{"compound": "MgTi2O10P2", "space_group": "P21/c, no. 14", "system": "Al-on-Mg substitution (AlMg)", "method": "ML-HSE06", "remark": "further charges may be stable", "(0/+) CTL above the VBM [eV]": 3.99}
{"compound": "AuAgBa4S6", "space_group": "Cmcm, no. 63", "system": "missing S atom (VS)", "method": "ML-r²SCAN with HSE06 band edges", "remark": "further charges may be stable", "(0/+) CTL above the VBM [eV]": 0.56}
{"compound": "ZrBaO3", "space_group": "Pnma, no. 62", "system": "missing O atom (VO)", "method": "ML-DD-RSH-CAM", "remark": "further charges may be stable", "(0/+) CTL above the VBM [eV]": 5.16}
{"compound": "CaSrP2", "space_group": "P-62m, no. 189", "system": "C-on-P substitution (CP)", "method": "ML-r²SCAN+rVV10 with HSE06 band edges", "remark": "further charges may be stable", "(0/+) CTL above the VBM [eV]": 0.51}
{"compound": "Sr2V2O7", "space_group": "C2/m", "system": "Bi on O's site", "method": "ML-HSE06", "remark": "further charges may be stable", "(0/+) CTL above the VBM [eV]": 3.23}
{"compound": "MgCd3Te4", "space_group": "P-43m", "system": "Y on Cd's site", "method": "ML-r²SCAN+rVV10 with HSE06 band edges", "remark": "further charges may be stable", "(0/+) CTL above the VBM [eV]": 1.99}
{"compound": "ZnHgAs4", "space_group": "Pc, no. 7", "system": "missing Zn atom (VZn)", "method": "ML-r²SCAN with HSE06 band edges", "remark": "further charges may be stable", "(0/+) CTL above the VBM [eV]": 0.12}
{"compound": "Zr2Te2MoPd2O13", "space_group": "P63/m", "system": "interstitial Pd", "method": "ML-HSE06", "remark": "further charges may be stable", "(0/+) CTL above the VBM [eV]": 1.69}
{"compound": "Zn3MgO4", "space_group": "Cm, no. 8", "system": "Br-on-O substitution (BrO)", "method": "ML-HSE06", "remark": "further charges may be stable", "(0/+) CTL above the VBM [eV]": 3.05}
{"compound": "InGa4P5", "space_group": "R3m, no. 160", "system": "Te-on-In substitution (TeIn)", "method": "ML-HSE06", "remark": "further charges may be stable", "(0/+) CTL above the VBM [eV]": 1.53}
{"compound": "BaO", "space_group": "P63/mmc, no. 194", "system": "Li at an interstitial site (Li_i)", "method": "ML-HSE06", "remark": "further charges may be stable", "(0/+) CTL above the VBM [eV]": 3.82}